Machine-learning estimates, not calculations

When Pm-3m YB6(110) on Amm2 BaTiO3(010) is calculated with estimated r2SCAN+rVV10 (remark: this method failed a lab check: work of separation), the work of separation W_sep is 2 J/m².
When tetragonal MoO₂(100) on bcc Li(110) is calculated with estimated r2SCAN+rVV10, the work of separation W_sep is 2.5 J/m².
When cubic FeRh(111) on tetragonal ZrO₂(101) is calculated with estimated r2SCAN+rVV10 (remark: this method failed a lab check: work of separation), the work of separation W_sep is 1.8 J/m².
We ran estimated r2SCAN+rVV10 on orthorhombic SrCaGe(100) on orthorhombic FeSe₂(010) and found that its work of separation W_sep is 1.7 J/m².
When β′-NbRu(101) on rock-salt NaI(110) is calculated with estimated r2SCAN+rVV10 (remark: this method failed a lab check: work of separation), the work of separation W_sep is 1 J/m².
When δ-Ni₂Si(100) on tetragonal Mo₅Si₃(110) is calculated with estimated r2SCAN+rVV10, the work of separation W_sep is 4.5 J/m².
We ran estimated r2SCAN+rVV10 on orthorhombic Pd₇Se₄(010) on orthorhombic MgTe₂O₅(001) (remark: this method failed a lab check: work of separation) and found that its work of separation W_sep is 0.9 J/m².
When trigonal SiTe₂(0001) on orthorhombic SrGa₂Te₄(110) is calculated with estimated r2SCAN+rVV10 (remark: this method failed a lab check: work of separation), the work of separation W_sep is 0.4 J/m².
We ran estimated r2SCAN+rVV10 on P63mc BeO(11-20) on Fm-3m CaTe(100) and found that its work of separation W_sep is 0.4 J/m².
When Fm-3m PaN(111) on Fm-3m K2SiF6(111) is calculated with estimated r2SCAN+rVV10 (remark: this method failed a lab check: work of separation), the work of separation W_sep is 0.3 J/m².
We ran estimated r2SCAN+rVV10 on tetragonal Ta₂Ni(211) on L21 Co₂FeAl(100) and found that its work of separation W_sep is 5.5 J/m².
When Fm-3m TbTe(100) on Cmcm CrB(111) is calculated with estimated r2SCAN+rVV10, the work of separation W_sep is 1.8 J/m².
We ran estimated r2SCAN+rVV10 on I4/mcm W5Si3(100) on P42/mnm TaO2(100) and found that its work of separation W_sep is 1.6 J/m².
When Fm-3m Al(111) on I4/mmm Hf3Te2(001) is calculated with estimated r2SCAN+rVV10, the work of separation W_sep is 0.4 J/m².
When fcc Ni(110) on orthorhombic PtGe(001) is calculated with estimated r2SCAN+rVV10, the work of separation W_sep is 3.4 J/m².
We ran estimated r2SCAN+rVV10 on hexagonal WB₂(0001) on body-centered tetragonal In(101) and found that its work of separation W_sep is 2.7 J/m².
We ran estimated r2SCAN+rVV10 on hexagonal WN(0001) on B2 HoRh(111) and found that its work of separation W_sep is 4.7 J/m².
We ran estimated r2SCAN+rVV10 on L12 CuAu₃(100) on cubic MgAu(111) and found that its work of separation W_sep is 2.7 J/m².
We ran estimated r2SCAN+rVV10 on fcc Au(111) on chalcopyrite AgInTe₂(110) (remark: this method failed a lab check: work of separation) and found that its work of separation W_sep is 1 J/m².
We ran estimated r2SCAN+rVV10 on cubic ZnSe(111)B on trigonal La₂O₃(01-11) and found that its work of separation W_sep is 0.8 J/m².
When Fm-3m K2Pt(110) on Fm-3m PrN(100) is calculated with estimated r2SCAN+rVV10, the work of separation W_sep is 0.7 J/m².
When cubic BaZrO₃(100) on cubic CdSe(100) is calculated with estimated r2SCAN+rVV10, the work of separation W_sep is 1 J/m².
When tetragonal Li₂CN₂(101) on rhombohedral MgCN₂(11-20) is calculated with estimated r2SCAN+rVV10, the work of separation W_sep is 0.7 J/m².
When orthorhombic AlGaN₂(010) [wurtzite (10-10)] on SiC(111)B (F-43m) is calculated with estimated r2SCAN+rVV10, the work of separation W_sep is 3 J/m².